Surrogate-model predictions for real and hypothetical materials.

ML-r2SCAN + spin-orbit coupling gives monoclinic K$_2$GeSi$_6$O$_{15}$ [Cc] a r²SCAN energy gap with spin-orbit interaction of 5.43 eV. ML-r2SCAN meta-GGA predicts that orthorhombic Hg$_4$Zn$_2$TlMn$_3$K$_2$Se$_{12}$ [Pna2$_1$] has a product of bulk resistivity and mean free path (ρ$_{0λ}$) along the optimal axis of 90 ×10⁻¹⁶ Ω m². ML-r2SCAN meta-GGA gives trigonal Ag$_4$NiCa$_5$ [P$\bar{3}$] a cohesive energy per atom of 2.85 eV/atom. ML-r2SCAN meta-GGA gives tetragonal AuPdRhV [P4mm] a formation energy with SOC of -0.26 eV/atom. ML-r2SCANh gives Be15PdSn8O32 [Cmm2] a density of 5.33 g cm⁻³. ML-r2SCAN + spin-orbit coupling predicts that Tl2Ca2US6 [C2/m] has a spin-splitting coefficient α for conduction electrons of 0.0000 eV Å. ML-r2SCAN meta-GGA gives tetragonal Zn$_4$Ta$_2$La [I4/mmm] an energy width ΔE of the hyperbolic window of 0.000 eV. ML-r2SCAN shifted to the HSE06 gap predicts that tetragonal NpCaCsO$_4$ [I4mm] has a n(E ⊥ c) at 589 nm of 1.93. ML-r2SCAN meta-GGA predicts that Y6Sb17TlO36 [P3] has an E of 55 GPa. ML-r2SCAN+rVV10 predicts that amorphous In58Sn17La14Zn11 oxide (remark: a learned potential made the glass) has an average cation coordination of 5.65. ML-r2SCAN meta-GGA predicts that Ba7Zr2Nb4O21 [R-3m] (at 300 K) has an anharmonic phonon linewidth as a percentage of phonon frequency (weighted by heat capacity) of 2.78. ML-r2SCAN+rVV10 predicts that orthorhombic Ru$_2$ICl$_5$ [Pmmn] has a DOS at the Fermi level of 0.501 per eV per atom. ML-r2SCAN meta-GGA gives monoclinic Li$_5$SbO$_5$ [C2/c] an A$_U$ of 0.57. ML-r2SCAN+U predicts that cubic PuGaCa$_2$O$_6$ [Fm$\bar{3}$m] has an energy offset ΔE to the next same-spin valence band of 0.062 eV. ML-r2SCAN + spin-orbit coupling predicts that Sn3ZrHf2O9 [Cm] has a VB spin-splitting coefficient α of 0.1953 eV Å. ML-r2SCAN+rVV10 predicts that monoclinic BiInCs$_2$S$_4$ [P2/m] has a cohesive energy per atom of 3.39 eV/atom. ML-r2SCAN meta-GGA predicts that cubic CuFe$_{15}$ [Pm$\bar{3}$m] has an absorptive part of the interband relative permittivity at 1 eV of 20.9. ML-r2SCAN+rVV10 predicts that hexagonal AuGdF$_6$ [P6$_3$/mcm] has a single-crystal elastic constant C44 of 21.2 GPa. ML-r2SCAN meta-GGA predicts that orthorhombic SnIn$_4$La$_{15}$ [Pmmm] has a N(E$_F$) of 1.18 per eV per atom. ML-r2SCAN meta-GGA predicts that triclinic Al$_3$Mg$_4$As$_2$N$_9$ [P1] has an electron DOS effective mass of 0.33 m₀. ML-r2SCAN meta-GGA gives trigonal Ga$_2$ZnLa$_3$ [P$\bar{3}$m1] a R(450 nm) of 61.7 %. ML-r2SCAN meta-GGA predicts that triclinic GaHo$_2$Si$_7$As$_6$C$_4$N [P$\bar{1}$] has a B/G of 1.44. ML-r2SCAN+U and HSE06 gives tetragonal MoRa$_2$O$_4$ [P4$_1$22] a maximum thin-film energy harvesting figure of merit of 0.10 GPa. ML-r2SCAN+rVV10 and r2SCAN predicts that tetragonal MgCd$_2$Se$_3$ [P$\bar{4}$m2] has a maximum e$_{33}$ over all directions of 0.27 C/m². ML-r2SCAN meta-GGA gives Li5In2Cl12 [C2/m] a cell volume per atom of 22.1 A^3/atom. ML-r2SCAN+rVV10 gives rhombohedral Ag$_3$Pu$_2$Li$_3$Rb$_6$S$_{16}$ [R$\bar{3}$m] a m*$_h$,∥c of 6.5 m₀. ML-r2SCAN meta-GGA predicts that tetragonal Ga$_4$Co$_9$Fe$_2$W [P4/mmm] has a spin polarisation of the current of 73 %. ML-r2SCAN shifted to the HSE06 gap + spin-orbit coupling predicts that Be1 Hg1 Te2 [Pna2₁] has a coefficient of direct absorption for 589 nm light of 3.8 per μm. ML-r2SCAN + spin-orbit coupling gives AgScSnS4 [Imma] a VB spin-splitting coefficient α of 0.0000 eV Å. ML-r2SCAN+rVV10 gives triclinic Cd$_8$SeS$_7$ [P1] a Θ$_D$ from the first moment of the phonon DOS of 322 K. ML-r2SCAN+rVV10 gives Ag9GaSe6 [P213] (at 300 K) a phonon frequency below which 50% of the heat is carried of 19.0 cm^-1. ML-r2SCAN meta-GGA predicts that trigonal HfMgTeO$_6$ [P$\bar{3}$1c] has a predicted energy gap including spin-orbit interaction of 3.54 eV.